At the ML-DFT (r2SCAN) level, B1 Ga1 H2 O6 Rb4 (Pm) shows a frequency of the highest longitudinal optical (LO) mode at the Γ point of 3364 cm-1. According to ML-DFT (r2SCAN), O6 Sr1 Te1 W1 (P-1) has a frequency of the highest longitudinal optical (LO) mode at the Γ point of 896 cm-1. At the ML-DFT (r2SCAN) level, Ag1 N1 Pt1 S1 (P-1) shows a frequency of the highest longitudinal optical (LO) mode at the Γ point of 1189 cm-1. According to ML-r2SCAN+rVV10, Ca1 Sr2 Te3 (P-3m1) has a frequency of the highest longitudinal optical (LO) mode at the Γ point of 207 cm-1. According to ML-DFT (r2SCAN), Br6 Li2 Si1 (P4$_2$/mnm) has a frequency of the highest longitudinal optical (LO) mode at the Γ point of 395 cm-1. At the ML-DFT (r2SCAN) level, Be3Cd2Si5N10 (Pna21) shows a frequency of the highest longitudinal optical (LO) mode at the Γ point of 1078 cm-1. At the ML-DFT (r2SCAN) level, strontium hydroxide chloride (C2/m) shows a frequency of the highest longitudinal optical (LO) mode at the Γ point of 3778 cm-1. At the ML-r2SCAN+rVV10 level, Cu2 Ga1 In1 Te4 (I-42m) shows a frequency of the highest longitudinal optical (LO) mode at the Γ point of 216 cm-1. According to ML-r2SCAN+rVV10, Ag1 Al1 Cs1 F6 (Pnma) has a frequency of the highest longitudinal optical (LO) mode at the Γ point of 695 cm-1. According to ML-DFT (r2SCAN), CsRb2Ba2RaF9 (P1) has a frequency of the highest longitudinal optical (LO) mode at the Γ point of 344 cm-1. According to ML-r2SCAN+U+rVV10, Co2(MoO3)Cl2 (P21/m) has a frequency of the highest longitudinal optical (LO) mode at the Γ point of 778 cm-1. At the ML-DFT (r2SCAN) level, kesterite CZGSe shows a frequency of the highest longitudinal optical (LO) mode at the Γ point of 263 cm-1.